# Neural-network predictions for materials that may not exist

1. crystalline MoOs on amorphous HfO2: ML-r2SCAN (remark: a learned potential made the glass) unrelaxed work of separation 2.68 J/m²
2. Y3Ti/a-SiO2 interface: ML-r2SCAN (remark: a learned potential made the glass) unrelaxed work of separation 3.59 J/m²
3. crystalline Zr3WN4 on amorphous Al2O3: ML-r2SCAN (remark: a learned potential made the glass) unrelaxed work of separation 1.18 J/m²
4. Tc3Ti/a-Al2O3 interface, interfacial oxygen 7 nm⁻²: ML-r2SCAN (remark: a learned potential made the glass) unrelaxed work of separation 2.53 J/m²
5. crystalline NbW on amorphous ZrO2: ML-r2SCAN (remark: a learned potential made the glass) unrelaxed work of separation 3.30 J/m²
6. La3Ru on amorphous HfSiO4: ML-r2SCAN (remark: a learned potential made the glass) unrelaxed work of separation 2.47 J/m²
7. largely disordered PbOs/a-HfO2 interface: ML-r2SCAN (remark: a learned potential made the glass) unrelaxed work of separation 0.44 J/m²
8. YSi on amorphous ZrO2 with 7 O/nm² between them: ML-r2SCAN (remark: a learned potential made the glass) unrelaxed work of separation 3.40 J/m²
9. Hf3Sn/a-SiO2 interface: ML-r2SCAN (remark: a learned potential made the glass) unrelaxed work of separation 1.32 J/m²
10. largely disordered Zr3Cr/a-HfO2 interface, interfacial oxygen 2 nm⁻²: ML-r2SCAN (remark: a learned potential made the glass) unrelaxed work of separation 3.83 J/m²
11. crystalline Cr3W/a-HfSiO4 interface: ML-r2SCAN (remark: a learned potential made the glass) unrelaxed work of separation 2.08 J/m²
12. La3Au on amorphous Al2O3 with 4.5 O/nm² between them: ML-r2SCAN (remark: a learned potential made the glass) unrelaxed work of separation 3.17 J/m²
13. crystalline Zr3MoC4 on amorphous SiO2: ML-r2SCAN (remark: a learned potential made the glass) unrelaxed work of separation 1.05 J/m²
14. Fe3Ta/a-HfO2 interface: ML-r2SCAN (remark: a learned potential made the glass) unrelaxed work of separation 2.92 J/m²
15. Sc3Y/a-SiO2 interface: ML-r2SCAN (remark: a learned potential made the glass) unrelaxed work of separation 3.95 J/m²
16. crystalline Hf3WC4 on amorphous HfO2: ML-r2SCAN (remark: a learned potential made the glass) unrelaxed work of separation 2.05 J/m²
17. crystalline Cr3Pt/a-Al2O3 interface: ML-r2SCAN (remark: a learned potential made the glass) unrelaxed work of separation 2.47 J/m²
18. Ag3Cr/a-SiO2 interface: ML-r2SCAN (remark: a learned potential made the glass) unrelaxed work of separation 0.29 J/m²
19. Al3V/a-HfO2 interface: ML-r2SCAN (remark: a learned potential made the glass) unrelaxed work of separation 1.88 J/m²
20. Zr3Cr/a-ZrO2 interface: ML-r2SCAN (remark: a learned potential made the glass) unrelaxed work of separation 4.08 J/m²
21. crystalline AlMo/a-Al2O3 interface, interfacial oxygen 4.5 nm⁻²: ML-r2SCAN (remark: a learned potential made the glass) unrelaxed work of separation 2.11 J/m²
22. Ti3Mo/a-SiO2 interface: ML-r2SCAN (remark: a learned potential made the glass) unrelaxed work of separation 3.18 J/m²
23. CaTa on amorphous Al2O3 with 2 O/nm² between them: ML-r2SCAN (remark: a learned potential made the glass) unrelaxed work of separation 2.77 J/m²
24. Ni3Zn on amorphous HfO2: ML-r2SCAN (remark: a learned potential made the glass) unrelaxed work of separation 1.66 J/m²